Estimated by a model fitted to DFT

| compound | symmetry | case | functional | result |
|---|---|---|---|---|
| zinc-blende SiGe | F-43m | nearest-neighbour configuration of C substituting for Ge and the N_i defect, an ordered alloy | ML-HSE06 | binding energy (positive if they attract) (Fermi level at the valence band's top) 0.93 eV |
| c-In2O3 | - | 1NN complex of an interstitial Ni atom with the C interstitial | surrogate HSE06 | binding energy (positive if they attract) (C_i(0) + Ni_i(0) → C_i–Ni_i(0)) 0.93 eV |
| wurtzite GaN | - | nearest-neighbour configuration of substitutional Ti on the Ga site and Li at an interstitial site | ML-predicted HSE06 | binding energy (positive if they attract) (Ti_Ga(+1) + Li_i(+1) → Ti_Ga–Li_i(+2)) -0.38 eV |
| α-Al2O3 | R-3c | 1NN complex of one Te atom in place of a host O atom with one Zr atom in place of a host Al atom | surrogate HSE06 | binding energy (positive if they attract) (Fermi level at the valence band's top) -0.88 eV |
| crystalline InGaZnO4, with Ga and Zn ordered in rows | - | first-neighbour pair formed by the N_O substitutional defect and Sn on the Zn sublattice | ML-estimated HSE06 | binding energy evaluated at the valence band's top -3.59 eV |
| rock-salt MgO | - | complex of Ti substituting for Mg and a Be atom at an interstitial site | ML-predicted HSE06 | Fermi-level-dependent binding energy at the conduction band's bottom 0.72 eV |
| β-Si3N4 | - | As-on-N substitution in the first coordination shell of C on the Si sublattice | ML-estimated HSE06 | binding energy of the neutral pair 2.06 eV |
| C | Fd-3m | complex of Ag substituting for C and an As_C substitution | estimated HSE06 | binding energy (attraction positive) for Ag_C(-1) + As_C(+1) → Ag_C–As_C(0) 2.93 eV |
| m-HfO2 | - | single Na atom replacing Hf paired with one W atom in place of a host Hf atom at nearest-neighbour distance | ML-HSE06 | neutral binding energy 4.86 eV |
| bixbyite Y2O3 | - | B on Y's site next to Ga on Y's site | surrogate HSE06 | binding energy (attraction positive) for B_Y(+1) + Ga_Y(+1) → B_Y–Ga_Y(+2) 0.89 eV |
| silicon | - | single As atom replacing Si and Ag occupying one Si site side by side | surrogate HSE06 | binding energy (positive if they attract) (Fermi level at mid-gap) 0.84 eV |
| rhombohedral LaAlO3 | - | W on the La site paired with an extra, interstitial F atom | estimated HSE06 | pair binding energy (W_La(0) + F_i(-1) → W_La–F_i(-1)) 0.52 eV |
| zinc-blende GaAs | F-43m | Cd on Ga's site next to interstitial Li | ML-predicted HSE06 | binding energy, neutral complex from neutral partners 1.77 eV |
| Hf0.5Zr0.5O2 in hafnia's polar orthorhombic form, with Hf and Zr in alternate (001) planes | - | Li on Zr's site next to Mg on Zr's site | ML-HSE06 | fixed-charge binding energy for Li_Zr(0) + Mg_Zr(0) → Li_Zr–Mg_Zr(0) 1.54 eV |
| 2H-MoS2 | - | interstitial Fe paired with a N atom at an interstitial site | surrogate HSE06 | binding energy (positive if they attract) (Fermi level at the conduction band's bottom) 1.06 eV |
| rutile SnO2 | P42/mnm | Ba on Sn's site next to Br on O's site | ML-HSE06 | complex binding energy with E_F at the valence band's top 1.8 eV |
| CuAu-I ordered InGaAs2 | - | nearest-neighbour pair of one Ca atom in place of a host In atom and Li substituting for Ga, an ordered alloy | surrogate HSE06 | binding energy associated with Ca_In(-1) + Li_Ga(0) + h⁺ → Ca_In–Li_Ga(0) 0.29 eV |
| rutile GeO2 | - | As on Ge's site next to interstitial Mn | surrogate HSE06 | pair binding energy at total charge +3 -0.57 eV |
| hexagonal BN | - | Br on N's site next to Mg on B's site | surrogate HSE06 | binding energy associated with Br_N(+2) + Mg_B(-1) → Br_N–Mg_B(+1) 3.49 eV |
| 2H-WSe2 | - | O-on-Se substitution immediately neighbouring La at a site normally held by W | estimated HSE06 | binding energy associated with La_W(-1) + O_Se(0) → La_W–O_Se(-1) 0.93 eV |
| rutile (TiO2) | - | rhenium on the titanium site beside gallium replacing a titanium atom | ML-predicted HSE06 | binding energy of the pair in charge state -1 0.12 eV |
| cubic Sc2O3 | - | Mg_Sc substitutional defect as a nearest neighbour of a single Ag atom replacing Sc | ML-predicted HSE06 | binding energy, neutral complex from neutral partners 0.76 eV |
| hexagonal La2O3 | - | Ga-on-La substitution and C substituting for La side by side | ML-HSE06 | binding energy for C_La(-5) + Ga_La(0) → C_La–Ga_La(-5) 0.66 eV |
| monoclinic ZrO2 | P21/c | Sb on Zr's site next to interstitial N | ML-HSE06 | fixed-charge binding energy (q = +4) -0.08 eV |